Output of a DFT surrogate for possibly hypothetical materials (not first-principles results):

crystal	symmetry	case	theory	remark	result
rhombohedral Sc₂(SO₄)₃ (scandium sulphate)	R3̄c, #167	(011̄2) face, from the bulk band edges	ML-HSE06	-	ionization potential (IP) 9.68 eV
orthorhombic AgNiFeSnO₅	Pca2₁, #29	-	ML-r2SCAN+U and HSE06	-	optical dielectric constant 4.69
silicon (110) with a dimolybdenum carbide overlayer, with Pd segregation	-	-	ML-r²SCAN	-	γ_int 0.78 J m⁻²
monoclinic PdTe₅ (palladium telluride)	P2₁/m, #11	(0 0 1) face	ML-r2SCAN+rVV10	-	electron work function 4.77 eV
double-layer TiTeS	-	-	ML-r2SCAN+rVV10	this method failed a lab check	interlayer separation energy 0.319 J m⁻²
interface of germanium with Ge₀.₂₈₁₂₅Si₀.₇₁₈₇₅, coherently strained to (001)-oriented Si₀.₆₈₇₅Ge₀.₃₁₂₅	-	-	ML-HSE06 + SOC	this method failed a lab check	conduction band lineup (second layer measured from the first layer) -0.35 eV
tetragonal MgSb₂O₆ (magnesium antimonate)	P4₂/mnm, #136	-	ML-r²SCAN	without LO-TO splitting	ω_max(Γ) 801 1/cm
monoclinic Cs₃InF₆ (cesium indium fluoride)	C2/m, #12	-	ML-r2SCAN+rVV10	-	hole mass 9.5 m₀
monoclinic Lu₂GeO₅	C2/c, #15	-	ML-r²SCAN	-	low-frequency dielectric constant 10.9
crystalline HfN on amorphous ZrO2	-	-	ML-r²SCAN	a learned potential made the glass	unrelaxed W_sep 3.24 J m⁻²
orthorhombic ScCo₈Sb₂ (scandium cobalt antimonide)	Immm, #71	-	ML-r²SCAN	-	formation enthalpy -0.01 eV atom⁻¹
Ti2C	P42/mnm	C migration by the vacancy mechanism, path: the easiest	ML-r2SCAN on a learned potential's paths	-	barrier height for migration 3.38 eV